Within ML-r2SCAN+rVV10, a film of cubic NdSe(100) on cubic CsPbF3(100) (remark: this method failed a lab check) is found to have a W_sep of 0.92 J/m².
Within ML-r2SCAN+rVV10, a film of hexagonal LiO(11-20) on trigonal HfS2(0001) (remark: this method failed a lab check) is found to have a W_sep of 0.39 J/m².
Within ML-r2SCAN+rVV10, a film of cubic CsF(100) on tetragonal Bi2OS2(001) (remark: this method failed a lab check) is found to have a W_sep of 0.29 J/m².
R-3m NaInSe2(01-12) on P-3m1 CaMg2N2(10-11), fit 4 was studied in ML-r2SCAN+rVV10 (remark: this method failed a lab check), where its W_sep equals 0.48 J/m².
Within ML-r2SCAN+rVV10, a film of tetragonal FePt(100) on triclinic HfZrO4(101) [baddeleyite (-101)] (remark: this method failed a lab check) is found to have a W_sep of 1.84 J/m².
Fd-3m C(100) on Fm-3m SrO(100) was studied in ML-r2SCAN+rVV10 (remark: this method failed a lab check), where its W_sep equals 0.71 J/m².
a film of InSe(0001) (P-6m2) on cubic Si(111) was studied in ML-r2SCAN+rVV10 (remark: this method failed a lab check), where its W_sep equals 1.01 J/m².
a film of cubic Na(110) on rhombohedral TlBiTe2(0001) was studied in ML-r2SCAN+rVV10 (remark: this method failed a lab check), where its W_sep equals 0.69 J/m².
Within ML-r2SCAN+rVV10, I41md TaAs(001) on I4/mmm Ba2SnO4(001), fit 2 (remark: this method failed a lab check) is found to have a W_sep of 1.32 J/m².
Within ML-r2SCAN+rVV10, a film of cubic Na(100) on cubic NiAl(110) (remark: this method failed a lab check) is found to have a W_sep of 1.17 J/m².
a film of tetragonal Ti5Si4(001) on cubic Au(111) was studied in ML-r2SCAN+rVV10 (remark: this method failed a lab check), where its W_sep equals 3.15 J/m².
Within ML-r2SCAN+rVV10, a film of cubic NiMnSb(111) on cubic BaNbO3(100) (remark: this method failed a lab check) is found to have a W_sep of 2.18 J/m².
Within ML-r2SCAN+rVV10, Cc Cu2SnS3(010) on P2/c InTaO4(110) (remark: this method failed a lab check) is found to have a W_sep of 1.07 J/m².
Within ML-r2SCAN+rVV10, a film of cubic LuPd(100) on monoclinic Ga2O3(100) (remark: this method failed a lab check) is found to have a W_sep of 2.47 J/m².
a film of cubic CuI(110) on triclinic Mg2V2O7(001) was studied in ML-r2SCAN+rVV10 (remark: this method failed a lab check), where its W_sep equals 0.23 J/m².
Within ML-r2SCAN+rVV10, a film of hexagonal Ti2InN(0001) on cubic LuMg(111) (remark: this method failed a lab check) is found to have a W_sep of 2.94 J/m².
a film of rhombohedral RbHoS2(11-20) on cubic YP(100) was studied in ML-r2SCAN+rVV10 (remark: this method failed a lab check), where its W_sep equals 0.70 J/m².
Within ML-r2SCAN+rVV10, a film of cubic AgBr(100) on cubic MgSe2(110) (remark: this method failed a lab check) is found to have a W_sep of 0.64 J/m².
Within ML-r2SCAN+rVV10, a film of hexagonal Nb2GaC(0001) on orthorhombic AlGaN2(010) [wurtzite (10-10)] (remark: this method failed a lab check) is found to have a W_sep of 3.54 J/m².
Within ML-r2SCAN+rVV10, Pm-3m NdHg(110) on Fm-3m CaF2(110) (remark: this method failed a lab check) is found to have a W_sep of 1.02 J/m².
Within ML-r2SCAN+rVV10, a film of cubic AlAs(100) on trigonal Si3N4(10-10) (remark: this method failed a lab check) is found to have a W_sep of 2.32 J/m².
I-42d CdSnP2(110) on P21/m HfSe3(001) was studied in ML-r2SCAN+rVV10 (remark: this method failed a lab check), where its W_sep equals 0.26 J/m².
a film of orthorhombic Ba5Sb4(201) on cubic ScAuSn(110), fit 2 was studied in ML-r2SCAN+rVV10 (remark: this method failed a lab check), where its W_sep equals 1.43 J/m².
Within ML-r2SCAN+rVV10, a film of hexagonal TiSe(10-10) on cubic In2O3(100) (remark: this method failed a lab check) is found to have a W_sep of 1.90 J/m².